Estimated by a model fitted to DFT

| crystal | symmetry | case | method | remark | result |
|---|---|---|---|---|---|
| ferroelectric orthorhombic hafnium oxide | - | Li at an interstitial site next to an As-for-Hf substitution (Li_i–As_Hf) | ML-estimated HSE06 hybrid DFT | - | pair binding energy for As_Hf^{-} + Li_i^{+} → (As_Hf-Li_i)^{0} (> 0 is attractive) 0.69 eV |
| c-silicon | - | Li at an interstitial site next to Cr at an interstitial site (Li_i–Cr_i) | surrogate HSE06 hybrid DFT | shallow levels aren't counted | (2+/+) double donor level above the valence band 0.63 eV |
| alpha-quartz silica | P3221, No. 154 | Lu-for-Si substitution next to a C-for-Si substitution (LuSi–CSi) | ML-HSE06 hybrid DFT | shallow levels aren't counted | (0/-) acceptor level above the valence band 2.32 eV |
| 4H-silicon carbide | - | missing C atom next to a Se-for-C substitution (VC–SeC) | ML-estimated HSE06 hybrid DFT | - | pair binding energy for Se_C^{2+} + v_C^{+} → (Se_C-v_C)^{3+} (> 0 is attractive) 0.04 eV |
| beta-Ga2O3 | C2/m | Ag on Ga's site next to As on Ga's site | ML-HSE06 hybrid DFT | shallow levels aren't counted | (2+/+) double donor level above the valence band 0.81 eV |
| wurtzite gallium nitride | P63mc, No. 186 | Li at an interstitial site next to a missing Ga atom (Li_i–v_Ga) | surrogate HSE06 hybrid DFT | - | pair binding energy for v_Ga^{0} + Li_i^{+} → (v_Ga-Li_i)^{+} (> 0 is attractive) 1.09 eV |
| HfZrO4 | Pc | Mg on Hf's site next to interstitial Li, an ordered alloy | ML-HSE06 hybrid DFT | - | pair binding energy for neutral pair from neutral constituents (> 0 is attractive) 4.94 eV |
| h-BN | P63/mmc | Be on B's site next to interstitial vanadium (V, which isn't a vacancy) | estimated HSE06 hybrid DFT | - | pair binding energy for Be_B^{-} + vanadium_i^{0} → (Be_B-vanadium_i)^{-} (> 0 is attractive) 0.83 eV |